Estimated by a model fitted to DFT

[estimated r²SCAN+rVV10] Fm-3m Pb(110) on P42/n Nb3Si(100): ideal work of separation = 2.3 J/m^2